| Formula | Symmetry | Case | Theory | Remark | Result |
|---|---|---|---|---|---|
| film of Pd$_3$Ta on hafnium silicate, with 4.5 interfacial O atoms per nm² | - | - | ML-r2SCAN | a learned potential made the glass; this method failed a lab check | effective work function 5.19 eV |
| SrWNF5 | Cm | - | ML-HSE06 | without LO-TO splitting | top optical phonon 1131 cm⁻¹ |
| Na$_{14}$Al$_2$Zn$_7$Ge$_9$O$_{35}$ | Cmm2, #35 | - | an ML model of a calculation of effective masses (r2SCAN on HSE06's structure, without spin-orbit coupling) | - | mean hole mass 6.2 mₑ |
| (20$\bar{1}$) Ni$_6$RhGe surface | C2/m, #12 | - | ML-RPBE | - | adsorption energy of H by RPBE -0.51 eV |
| film of copper(111) on TiAl-ended Ti$_3$AlC(001) | - | - | ML-r2SCAN+rVV10 | this method failed a lab check | work of separation 3.13 J/m² |
| Mg2SbF | I41/amd | Au on Mg's site, in the growth that favours it most | ML-r2SCAN with HSE06 band edges | further charges may be stable | formation energy with Fermi level in mid gap 1.54 eV |
| Mn$_5$Ir | Amm2, #38 | - | ML-r2SCAN | - | shear modulus 60 GPa |
| PdIn on CdSe(0001) | - | - | ML-r2SCAN | - | interface energy 0.63 J/m² |
| Na2Cu5Ru4O14 | P-1 | - | ML-PBEsol+U | without LO-TO splitting | top optical phonon 658 cm⁻¹ |
| (001) Nb$_3$Ni$_4$Ge$_5$ surface | Immm, #71 | - | ML-r2SCAN | - | work function 4.57 eV |
| AgCoAlF$_6$ | P312, #149 | T = 300 K | ML-r2SCAN+U | - | isotopically pure lattice thermal conductivity 2.06 W/(m K) |
| BeCo$_2$O$_4$ | Pnma, #62 | - | ML-r2SCAN | - | mean lattice thermal conductivity with one isotope of each element at 300 K by the Boltzmann equation in r2SCAN 75 W/(m K) |
| Cu2WO4 | C2 | - | ML-r2SCAN | - | static permittivity 12.9 |
| film of Pt$_3$Sn(111) on α-silicon nitride-structured silicon nitride (0001) | - | - | ML-r2SCAN+rVV10 with HSE06 band edges | - | electron barrier 4.48 eV |
| Pca21 Bi2MoO6(100) on P4/nmm AgLaOS(102) | - | - | ML-r2SCAN+rVV10 with HSE06 band edges | - | valence offset (film less substrate) -1.82 eV |
| TaC$_2$H$_6$TeBr$_5$ | Cmc2$_1$, #36 | - | ML-HSE06 | - | estimated band gap 2.44 eV |
| zinc silicon arsenide | I$\bar{4}$2d, #122 | interstitial Cu atom | an ML model of the study of a defect (r2SCAN, against HSE06's band edges) | further charges may be stable | defect's formation energy in mid-gap, under the growth that favours it 1.68 eV |
| Fe3O3(OH)3·H2O | P212121 | (102) surface, from the bulk band edges | ML-r2SCAN+U | - | ionization potential 6.30 eV |
| antimony | R$\bar{3}$m, #166 | dilute Ag dopant | ML-r2SCAN+rVV10 | - | heat of solution from its element 0.87 eV |
| osmium(0001)/zirconium diselenide monolayer | - | - | ML-r2SCAN+rVV10 with HSE06 band edges | this method failed a lab check | electron barrier 0.39 eV |
| BaRa2OsO7 | Cc | - | ML-r2SCAN | - | mean electron mass 1.66 electron masses |
| Ga2S3 | Cmc21 | (110) surface | ML-r2SCAN | - | ionization potential 6.64 eV |
| Sr$_2$SnTe$_4$ | I$\bar{4}$, #82 | - | ML-r2SCANh | - | estimated band gap 1.50 eV |
| Na$_2$SiSe$_3$ | Cmc2$_1$, #36 | - | ML-r2SCAN+rVV10 | - | estimated band gap 2.66 eV |